Machine-learning estimates for known or invented materials (not calculations)

We ran ML-r²SCAN on Sr3ScRhO6 (R-3c) and found that its mean energy of the longitudinal polar phonons is 56.0 meV. When BeRe2O8 (beryllium perrhenate) (Pc) is calculated with ML-r²SCAN, the mean energy of the longitudinal polar phonons is 65.9 meV. When MgSn(AsO4)2 (F-43m) is calculated with ML-r²SCAN, the mean energy of the longitudinal polar phonons is 58.3 meV. When AgRhO2 (Pna21) is calculated with ML-r²SCAN, the mean energy of the longitudinal polar phonons is 38.0 meV. When SrTmGa3O7 (Cmm2) is calculated with ML-r²SCAN, the mean energy of the longitudinal polar phonons is 49.6 meV. We ran ML-r²SCAN+rVV10 and r²SCAN on InGeSiP (Pmm2) and found that its mean energy of the longitudinal polar phonons is 35.9 meV. We ran ML-r²SCAN on LiMn3O6 (I41/amd) and found that its mean energy of the longitudinal polar phonons is 74.8 meV. When ordered Ti0.25Zr0.75O2 (P-1) is calculated with ML-r²SCAN, the mean energy of the longitudinal polar phonons is 81.6 meV. We ran ML-r²SCAN+rVV10 and r²SCAN on Mg2Al2Se5 (R-3m) and found that its mean energy of the longitudinal polar phonons is 36.9 meV. We ran ML-r²SCAN+rVV10 and r²SCAN on Tl2GeO (I-42d) and found that its mean energy of the longitudinal polar phonons is 22.6 meV. We ran ML-r²SCAN on ScNbO4 (P2/c) and found that its mean energy of the longitudinal polar phonons is 84.7 meV. We ran ML-r²SCAN on BiInF4 (I41/amd) and found that its mean energy of the longitudinal polar phonons is 36.6 meV. When BiGaAl2S6 (C2/c) is calculated with ML-r²SCAN+rVV10 and r²SCAN, the mean energy of the longitudinal polar phonons is 28.8 meV. When BaCa(PO4)F (Cc) is calculated with ML-r²SCAN, the mean energy of the longitudinal polar phonons is 44.9 meV. We ran ML-r²SCAN on RbHgF3 (Pm-3m) and found that its mean energy of the longitudinal polar phonons is 27.8 meV. When CaY (R-3m) is calculated with ML-r²SCAN, the mean energy of the longitudinal polar phonons is 24.1 meV. When Cs2RbCa2H7 (P-1) is calculated with ML-r²SCAN, the mean energy of the longitudinal polar phonons is 81.4 meV. When BaAlGeH (P3m1) is calculated with ML-r²SCAN, the mean energy of the longitudinal polar phonons is 39.9 meV. We ran ML-r²SCAN+rVV10 and r²SCAN on TlF (thallium monofluoride) (Cmcm) and found that its mean energy of the longitudinal polar phonons is 32.7 meV. When SrCdS2 (P63cm) is calculated with ML-r²SCAN, the mean energy of the longitudinal polar phonons is 32.0 meV. We ran ML-r²SCAN on BaBeC2N4 (P-1) and found that its mean energy of the longitudinal polar phonons is 46.4 meV. When LaMgAuP2 (P3m1) is calculated with ML-r²SCAN, the mean energy of the longitudinal polar phonons is 28.8 meV. When Ba2GaBiO (P21/m) is calculated with ML-r²SCAN, the mean energy of the longitudinal polar phonons is 21.7 meV. We ran ML-r²SCAN on InAl2Sb3 (P-31m) and found that its mean energy of the longitudinal polar phonons is 25.2 meV. We ran ML-r²SCAN on Ge2O3 (P21/c) and found that its mean energy of the longitudinal polar phonons is 72.2 meV. We ran ML-r²SCAN on SrMg2AlN3 (Pnnm) and found that its mean energy of the longitudinal polar phonons is 56.4 meV. We ran ML-r²SCAN on KAuO2 (potassium aurate(III)) (Cmcm) and found that its mean energy of the longitudinal polar phonons is 36.7 meV. We ran ML-r²SCAN on Ca2VO4Cl (P-1) and found that its mean energy of the longitudinal polar phonons is 49.2 meV. We ran ML-r²SCAN on Lu7Sc7AlGaO24 (P-1) and found that its mean energy of the longitudinal polar phonons is 72.7 meV. We ran ML-r²SCAN on CdGaPSe (R3m) and found that its mean energy of the longitudinal polar phonons is 33.1 meV. When CaBi4O9 (P2/c) is calculated with ML-r²SCAN, the mean energy of the longitudinal polar phonons is 48.3 meV. We ran ML-r²SCAN on LaVO4 (lanthanum orthovanadate) (I41/amd) and found that its mean energy of the longitudinal polar phonons is 57.6 meV.